Estimated by a model fitted to DFT

| formula | method | remark | work of separation [J/m²] |
|---|---|---|---|
| Pm-3m TbZn(100) on P4/nmm BaHI(001) | ML-predicted r2SCAN+rVV10 | this method failed a lab check: work of separation | 0.63 |
| Fm-3m Co2MnGe(100) on Amm2 BaTiO3(100) | ML-predicted r2SCAN+rVV10 | this method failed a lab check: work of separation | 2.79 |
| MnIr(112) [P4/mmm]/VIr3(100) [Pm-3m] interface | ML-predicted r2SCAN+rVV10 | - | 5.14 |
| ZnPtF6(01-12) [R-3]/NaMgF3(001) [Pnma] interface | ML-predicted r2SCAN+rVV10 | - | 0.96 |
| NbRh3(110) [Pm-3m]/NbAu2(10-10) [P6/mmm] interface | ML-predicted r2SCAN+rVV10 | - | 5.03 |
| LaSeF(10-14) [P6_3/mmc]/SrF2(110) [Fm-3m] interface | ML-predicted r2SCAN+rVV10 | - | 0.86 |
| PtGe2(010) [Pnnm]/PtTe(0001) [R-3m] interface | ML-predicted r2SCAN+rVV10 | - | 0.8 |
| Mo3Ge(100) [Pm-3n]/W(100) [Pm-3n] interface | ML-predicted r2SCAN+rVV10 | - | 6.44 |